Formula, Symmetry, System, Functional, Valence band maximum below the vacuum level [eV]
Al4SnS4, Pa-3, (111) surface, ML-r2SCAN, 5.79
Ba3Sn3SbP9N6, C2/c, (011) surface, ML-r2SCAN+rVV10, 4.28
ZnP₄O₁₁, Cm, (010) facet, ML-r2SCAN, 8.69
Mg₃Sr₂O₇, Cmc2₁, (100) facet, ML-r2SCAN, 3.88